All results below come from a machine-learned surrogate that estimates what the named method would give; none is a calculation or measurement. Some random noise has been added.

Going by surrogate r2SCAN+rVV10, the relaxed interfacial work of separation for the Ag(111)/SiO2(101) (α-cristobalite structure) junction incorporating 1/2 ML of C (remark: this method failed a lab check: a work of adhesion's change between two substrates) should be 0.2 J/m2.
In this work, the interfacial work of separation for an overlayer of Sb(0001) on C-ended W2C(110) (ζ-Fe2N structure) with 12.5 S atoms per square nanometre at the buried interface (remark: not checked against measurements) at the surrogate r2SCAN level is 0.1 J/m².
Surrogate r2SCAN+rVV10 | the interface between Co(0001) and Al-ended 211 MAX-type V2AlC(0001) containing B at a coverage of 2/3 ML (remark: this method has passed no lab check, and failed one on pairs that react) | separation energy per unit area (after relaxation, impurity kept on the side that minimizes the energy) | 3.0 J/m²
Turning to Rh(001) in contact with Ga2O3(11-20) (corundum structure) across an interface containing 9.1 O atoms per square nanometre (remark: not checked against measurements), the surrogate r2SCAN separation energy per unit area (after relaxation, impurity kept on the side that minimizes the energy) amounts to about 0.6 J/m2.
Surrogate r2SCAN+rVV10 | Al(111) on B-ended aluminium diboride-type AlB2(0001) with 2.1 atoms of N per square nanometre between them (remark: this method has passed no lab check, and failed one on pairs that react) | relaxed separation work (lower of the values for leaving the impurity on the film or on the substrate) | about 2.0 J/m²
Density functional theory with surrogate r2SCAN puts the film-substrate work of separation (including relaxation, with the impurity remaining on the surface where it is more stable) for a layer of Sc(0001) on a substrate of CrB-type VB(111) with Cl at 3.4 atoms per nm² sandwiched between them (remark: not checked against measurements) at 2.6 J/m2.
[surrogate r2SCAN] The relaxed work of separation (cost per unit area of detaching the film, with the impurity on the more favourable face) for YF3(111) (β-YF3 structure) covered first with Cl at 1/3 monolayer coverage and then with Pb(111) (remark: not checked against measurements) is 0.3 J/m².
We consider TaN-ended TaN(10-11) (tungsten carbide structure) covered first with 12.2 atoms/nm² of Ti and then with W(110) (remark: this method has passed no lab check, and failed one on pairs that react), for which the surrogate r2SCAN+rVV10 relaxed separation energy per unit area is 5.0 J/m².
For a layer of Cr(110) on a substrate of Si3N4(10-10) (β-silicon nitride structure) with 1.4e15 atoms/cm² of Zr sandwiched between them (remark: not checked against measurements), the work of separation after relaxation expected from surrogate r2SCAN is 3.25 J/m2.
We consider Pd(001) on tugarinovite-type MoO2(100) with an amount of S equivalent to 0.75 ML trapped beneath the film (remark: this method has passed no lab check, and failed one on pairs that react), for which the surrogate r2SCAN+rVV10 relaxed film-substrate work of separation is about 0.9 J/m2.
